Estimates for ideal, clean interfaces

compound  functional  remark  separation work [J m-2]
I-42d AgAlSe2(101)/I4/mcm TlInSe2(211) interface  surrogate r2SCAN+rVV10  -  0.58
Pm-3m NbRh3(110)/I-42d MgGeP2(100) interface  surrogate r2SCAN+rVV10  this method failed a lab check: work of separation  3.37